ML estimates for materials that may not exist.

* C24H26N4B2O16 (space group P-1): ML-r2SCAN+rVV10 shifted to the HSE06 gap predicted offset of the absorption onset above the band gap 0.062 eV